Estimated by a model fitted to DFT

crystal  theory  remark  work of separation [J/m²]
cubic LiAlGe(110) grown on monoclinic Ca3WO6(001)  estimated r2SCAN+rVV10  -  1.23
cubic TiRe(110) grown on tetragonal NbRu(101)  estimated r2SCAN+rVV10  -  6.4
hexagonal Zr(10-11) grown on cubic BaMoO3(110)  estimated r2SCAN+rVV10  -  3.12
hexagonal Ni3N(11-21) grown on hexagonal Cd(0001)  estimated r2SCAN+rVV10  -  2.38
R-3m Bi(0001) on P63/mmc SrIn2P2(10-10)  estimated r2SCAN+rVV10  this method failed a lab check: work of separation  0.4
Fd-3m Ge(110) on Fm-3m NaBr(110)  estimated r2SCAN+rVV10  -  0.51
monoclinic CoGe(100) grown on monoclinic TaTe2(20-1)  estimated r2SCAN+rVV10  -  0.92
I4/mcm Hf2Ge(101) on I4/mmm WSi2(001)  estimated r2SCAN+rVV10  -  3.66
P-6m2 WC(11-20) on Fm-3m LiBr(100)  estimated r2SCAN+rVV10  this method failed a lab check: work of separation  0.68
orthorhombic TaNi3(010) grown on cubic RuAl(111)  estimated r2SCAN+rVV10  -  5.81
tetragonal CoPt(001) grown on tetragonal W2B(001)  estimated r2SCAN+rVV10  -  6.24
tetragonal W5Si3(110) grown on cubic Pd(110)  estimated r2SCAN+rVV10  -  4.39
R-3m Bi3Se4(0001) on Cmcm ZrGe2(021)  estimated r2SCAN+rVV10  -  0.91
Fm-3m La(100) on F-43m GaAs(100)  estimated r2SCAN+rVV10  this method failed a lab check: work of separation  3.22
Pm-3m HfRu(110) on I-42d ZnCN2(110)  estimated r2SCAN+rVV10  this method failed a lab check: work of separation  1.58
orthorhombic AlGaN2(100) [wurtzite (11-20)] grown on cubic AlSb(110)  estimated r2SCAN+rVV10  -  1.01
tetragonal CuAl2(110) grown on trigonal IrGe4(0001)  estimated r2SCAN+rVV10  -  2.3
orthorhombic Sb2Se3(100) grown on cubic Li2Te(110)  estimated r2SCAN+rVV10  -  0.25
Bi(0001) on TiB(210) (FeB structure)  estimated r2SCAN+rVV10  this method has passed no lab check, and failed one on pairs that react  1.34
cubic NbO(110) grown on cubic VTc(110)  estimated r2SCAN+rVV10  -  2.84
cubic LaH2(110) grown on monoclinic Pt3Si(10-1)  estimated r2SCAN+rVV10  -  2.45
cubic CoGa(110) grown on tetragonal AuBr(001)  estimated r2SCAN+rVV10  this method failed a lab check: work of separation  0.44
W(100) (Im-3m) grown on hexagonal La(0001)  estimated r2SCAN+rVV10  -  3.47
Immm Ti3B4(001) on C2/m TiO(20-1)  estimated r2SCAN+rVV10  -  2.08